# Values estimated by a neural network for materials that may not exist

Sn₄Bi₂Se (space group I-42d, no. 122) by ML-r2SCAN+rVV10 => estimated band gap 0.00 eV